Within ML-r2SCAN+rVV10, CaLaPt₂Sb₂ (calcium lanthanum platinum antimonide) (P-3m1) is found to have a Pugh's ratio B/G of 2.50.

Sr2MnO4 (Pnma) was studied in ML-r2SCAN+U, where its Pugh's ratio B/G equals 2.07.

Within ML-DFT-r2SCAN, the Hf-Ir-Zn compound Hf₅IrZn₄ (P4/mmm) is found to have a Pugh's ratio B/G of 2.84.

the V-W-Fe compound V₃W₂Fe (P4/mmm) was studied in ML-DFT-r2SCAN, where its Pugh's ratio B/G equals 2.34.

Within ML-DFT-r2SCAN, the Hf-Nb-Fe compound HfNbFe₄ (P6₃mc) is found to have a Pugh's ratio B/G of 1.78.

Within ML-DFT-r2SCAN, CsIr₃O₆ (cesium iridium oxide) (Cmcm) is found to have a Pugh's ratio B/G of 2.23.

Within ML-DFT-r2SCAN, Cu₆Ir₅PtSc₄Zn₄ (R-3m) is found to have a Pugh's ratio B/G of 3.33.

Zr3B3Te3Pd5Rh3 (Pnma) was studied in ML-DFT-r2SCAN, where its Pugh's ratio B/G equals 2.47.

Within ML-DFT-r2SCAN, PuTc₂MoP₁₃ (plutonium technetium molybdenum phosphide) (Pc) is found to have a Pugh's ratio B/G of 1.28.

Sr9Ca5Ga3Ni (Pmm2) was studied in ML-DFT-r2SCAN, where its Pugh's ratio B/G equals 1.80.

Al₅Ba₄LaSi (P-6m2) was studied in ML-DFT-r2SCAN, where its Pugh's ratio B/G equals 1.57.

Within ML-r2SCAN+rVV10, AgS₂SbSe₂Sn₂ (P2/m) is found to have a Pugh's ratio B/G of 2.50.

GeHfSi (Cmcm) was studied in ML-DFT-r2SCAN, where its Pugh's ratio B/G equals 1.45.

NiInNbSe3 (P21/m) was studied in ML-DFT-r2SCAN, where its Pugh's ratio B/G equals 1.83.

Within ML-DFT-r2SCAN, the La-Au-Al compound LaAu₂Al₅ (Immm) is found to have a Pugh's ratio B/G of 1.87.

Within ML-r2SCAN+rVV10, Tl₂Ag₂HfTe₄ (thallium silver hafnium telluride) (P4₂/mcm) is found to have a Pugh's ratio B/G of 2.47.